Rough figures, taken from calculations and perturbed at random.

Evaluating the migration barrier in all three dimensions for diffusion of interstitial Sb in cadmium(II) telluride (charge state +1) (remark: The search reached its limit of time before it had tried every likely hop, so a lower path is likelier than usual) with approximate HSE06 hybrid DFT gives about 0.77 eV.
With approximate r2SCAN meta-GGA, the segregation energy from bulk Si for Be incorporated on Ge or Si sites at the boundary between the Si0.75Ge0.25 layer and the underlying Si(110) (1.19 x 10^14 cm^-2) (remark: the alloy is an ordered stand-in) is about -0.19 eV.
The predicted pair binding energy (positive if bound) for neutral defects for Sn on Hf's site next to Ta on Hf's site in monoclinic HfO2 (P21/c), using approximate HSE06 hybrid DFT, is -0.57 eV.
Applied to H_i-N_Si in elemental silicon, approximate r2SCAN meta-GGA gives the pair binding energy (positive if bound) for N_Si^{1-} + H_i^{1+} ⇌ (N_Si–H_i)^{0} as 2.19 eV.
With exchange and correlation described by approximate r2SCAN+rVV10 with HSE06 band edges, the hole barrier height for a tetragonal NbP(101)/cubic ZnAl2O4(110) stack (remark: this method failed a lab check: a barrier's change between two metals on one substrate) is about 3.65 eV.
With the approximate r2SCAN with HSE06 band edges functional, the hole barrier height for V3Ge on GaP(001) (remark: this method failed its lab check) works out to 0.84 eV.
Within the approximate r2SCAN meta-GGA approximation, the (2+/1+) double donor level above the valence band for Zn_Ga-Fe_Ga in β-gallium sesquioxide takes the value -0.02 eV.
The entry for Si_Hf-Mg_Hf in hafnium zirconate (#7, ordered alloy phase) (remark: the host may rearrange around Mg_Hf–Si_Hf(0)) records the approximate r2SCAN meta-GGA pair binding energy (positive if bound) for Mg_Hf^{1-} + Si_Hf^{1+} ⇌ (Mg_Hf–Si_Hf)^{0} as about 1.5 eV.
Result for diffusion of Ga-site Sc via Ga vacancies in gallium mononitride (charge state -3), approximate HSE06 hybrid DFT level, migration barrier in the (0 0 1) plane: 3.0 eV.
We consider F_i-Ti_Zr in monoclinic zirconium(IV) oxide (#14) (remark: the host may rearrange around Ti_Zr–F_i(0); Ti_Zr–F_i can rearrange into a lower defect; the host may rearrange around F_i(0); F_i can rearrange into a lower defect), for which the approximate HSE06 hybrid DFT pair binding energy (positive if bound) for Ti_Zr^{0} + F_i^{0} ⇌ (Ti_Zr–F_i)^{0} is about 0.15 eV.
